Throughout this document, values are a machine-learned model's estimates of what the named functional would produce, not calculations or measurements. Some random noise has been added.

The ML-estimated HSE06 functional places the interstitial-to-cluster binding energy for Si containing the Zn interstitial attached to the vacancy-centred Ga2V cluster (remark: all defects neutral) at about 3.89 eV.
In the case of Ge containing Be on the Ge sublattice and Sr occupying one Ge site as nearest neighbours, the binding energy (separated minus paired, all defects neutral) from ML-estimated HSE06 is 1.9 eV.
Result for substitutional B on the Ge site at the boundary between Ge(110) and a film of Sb (remark: an idealized interface), ML-estimated r2SCAN level, interfacial segregation energy (energy at the preferred interface site, taking the semiconductor interior as zero): -0.2 eV.
At the ML-estimated HSE06 level, the incremental binding energy (separate cluster and interstitial minus the combined complex, all neutral) for the Co interstitial trapped by a vacancy with three In on neighbouring lattice sites in silicon is 1.9 eV.
System: substitutional S at the interface of Ge(111) with an overlayer of Hf2Ga3 (relaxed from COD 1522706) (remark: an idealized interface); functional: ML-estimated r2SCAN; segregation energy (energy change on moving the dopant from inside the semiconductor to its most stable interface site): -3.4 eV.
When interstitial Ag at the junction of ErAs (rock salt) and Si(001) (remark: an idealized interface) is treated with ML-estimated r2SCAN, the best-site segregation energy (interface minus semiconductor interior) is -3.1 eV.
In ML-estimated r2SCAN, the interfacial dopant segregation energy associated with one F atom in an interstitial position sitting between the Au film and the Si(001) surface (remark: an idealized interface) is -0.7 eV.
According to ML-estimated r2SCAN+rVV10, the relaxed separation energy per unit area for W(110) on orthorhombic perovskite-type CaZrO3(001) with Cl at an areal density of 8.7 nm^-2 where the two meet (remark: this method failed a lab check: a work of adhesion's change between two substrates) equals 0.6 J/m2.
Applied to an extra vanadium atom between lattice sites immediately neighbouring Mo on the Si sublattice in silicon (remark: all defects neutral), ML-estimated HSE06 gives the defect-pair binding energy as 2.5 eV.
The entry for the Mo_Si substitutional defect with the Nb_i defect as its nearest neighbour in silicon records the ML-estimated HSE06 binding energy (separated minus paired, all defects neutral) as 2.2 eV.
The relaxed work of adhesion obtained with ML-estimated r2SCAN+rVV10 for W(110) bonded to rock salt-type HfN(110) with Cl at a dose of 9.2e14 cm^-2 in between (remark: this method has passed no lab check, and failed one on pairs that react) is 1.15 J/m2.
In this work, the defect-pair binding energy (all species neutral, positive for attraction) for the N_As substitutional defect next to a single Co interstitial in zinc-blende BAs at the ML-estimated HSE06 level is 2.1 eV.
Applied to the N interstitial at the buried interface of amorphous Al2Si2O7-covered Ge(001) (remark: an idealized interface; a learned potential made the glass), ML-estimated r2SCAN gives the segregation energy per dopant atom as -0.5 eV.
In this work, the pair dissociation energy (energy needed to split the neutral pair into isolated neutral defects) for a defect pair in silicon with one Cu atom in place of a host Si atom next to a substitutional In atom at the ML-estimated HSE06 level is 1.0 eV.
Checked the ML-estimated r2SCAN+rVV10 relaxed work of adhesion for a film of Pd(001) on wurtzite-type ZnO(10-10) with 3.6 atoms/nm² of S at the interface (remark: this method failed a lab check: a work of adhesion's change between two substrates) and got 0.7 J/m2.
With ML-estimated HSE06, the stepwise interstitial binding energy for one Cu atom in an interstitial position trapped by a vacant site bordered by four Ge in substitutional positions in silicon (remark: all defects neutral) is about 3.4 eV.
In this work, the defect-defect binding energy for SiGe, ordered as zinc blende (the real alloy is random) with the Hf_i defect sitting right next to the Br-on-Ge substitution (remark: all defects neutral) at the ML-estimated HSE06 level is 2.5 eV.
If you need the relaxed interfacial work of separation for the Pt(001)/La2SiO5(100) (X1 oxyorthosilicate structure) interface with 6.7 F atoms per square nanometre (remark: this method failed a lab check: a work of adhesion's change between two substrates), ML-estimated r2SCAN+rVV10 gives 1.36 J/m².
